About these data: all values are estimated by a machine-learned model of the named method and are neither calculated nor measured. Some random noise has been added.

Method: ML-HSE06; property: binding energy (energy released when two neutral defects form a neutral pair); structure: the Fe_Si substitutional defect directly beside the Fe_i defect in 4H-SiC; value: about 3.3 eV.
Note that the ML-HSE06 binding energy (energy released when two neutral defects form a neutral pair) for the Pd interstitial as a nearest neighbour of the As_Zr substitutional defect in monoclinic ZrO2 is about 2.05 eV.
The pairwise binding energy for a vacancy on the Sb sublattice and a single La atom replacing Ga side by side in GaSb (F-43m) (remark: all defects neutral), according to ML-HSE06, is 2.3 eV.
For substitutional Si on the P site next to the P monovacancy in GaP (F-43m), we find the ML-HSE06 pairing energy (isolated neutral defects minus neutral pair, positive if bound) to be 1.61 eV.
The ML-r2SCAN functional places the interfacial dopant segregation energy for Al at an interstitial site at the plane of contact between Yb3Ge5 (AlB2 type with ordered vacancies) and Ge(111) (remark: an idealized interface) at -2.3 eV.
The interfacial work of separation obtained with ML-r2SCAN for Co(0001) bonded to ThO2(111) (fluorite structure) with an amount of F equivalent to 0.11 ML in between (remark: not checked against measurements) is 1.13 J/m².
Based on ML-HSE06, the neutral-pair binding energy (positive when the pair is more stable than its separate neutral parts) for In on the Ge sublattice and substitutional Te in adjacent positions in the Ge (Fd-3m) lattice is estimated at 1.67 eV.
Property: pair binding energy (neutral charge states, negative if unbound); system: one Nb atom adsorbed on the sheet paired with the Zn adatom at nearest-neighbour distance in monolayer MoS2; ML-HSE06 value: about 1.6 eV.
The ML-HSE06 data give the binding energy (separated minus paired, all defects neutral) for the nearest-neighbour configuration of an interstitial Na atom and the Cl_i defect in zinc-blende InP as about 1.5 eV.
Here the neutral complex binding energy for hafnon, HfSiO4 containing a single W interstitial and the Mn_Hf substitutional defect as nearest neighbours is given by ML-HSE06 as 9.6 eV.
Turning to the O_i defect at the Si(111) face beneath a layer of YCu2 (relaxed from COD 2310298) (remark: an idealized interface), the ML-r2SCAN solute segregation energy (energy with the dopant at its preferred interface site less that with it in the semiconductor) amounts to -0.8 eV.
ML-HSE06 predicts the total binding energy (neutral cluster relative to all its separate neutral parts, positive if bound) for a vacant site bordered by one Al and two Te in substitutional positions in silicon to be 6.8 eV.
For Mg at a site normally held by Si at the interface between Ru2Si and SiGe(110) (remark: an idealized interface), ML-r2SCAN gives the segregation energy (dopant energy at the best interface site minus that inside the semiconductor) as -2.1 eV.
